Approximate values from a learned model for possibly hypothetical materials

Formula, Space group, Method, Bulk elastic modulus [GPa]
InZnCdSbTe2, Cm, ML-r²SCAN+rVV10, 44.6
Ti2Zr2YCa2LiO12, P4_2, ML-r2SCAN, 159
ordered Cd0.4Zn0.6Se0.6S0.4, P2_1, ML-r2SCAN, 63
ordered HfRh2Sn0.5Si0.5, P4/mmm, ML-r2SCAN, 207
SnCrMn2Ti4GeO18, P4_2nm, ML-r²SCAN+U, 232
Mo2Sb3, C2/m, ML-r2SCAN, 110
Ra2MgB2O6, R-3m, ML-r²SCAN+rVV10, 98
Al4Sc3La, Pmma, ML-r2SCAN, 71
MoK3NaO5, P-1, ML-r²SCAN+U, 36.1
GaMn7, P-6m2, ML-r2SCAN, 78
Cr4Mg9La11, Cmmm, ML-r2SCAN, 34.9
ZnIrHfSc, P4/mmm, ML-r2SCAN, 142
ZrBa2SeO3, Immm, ML-r²SCAN+rVV10, 93
C14H32Gd2O28, Fm-3m, ML-r²SCAN+rVV10, 34.8
Ti3InSe6, P-3m1, ML-r²SCAN+rVV10, 33.6
AuBa8As5, Pmma, ML-r²SCAN+rVV10, 32.9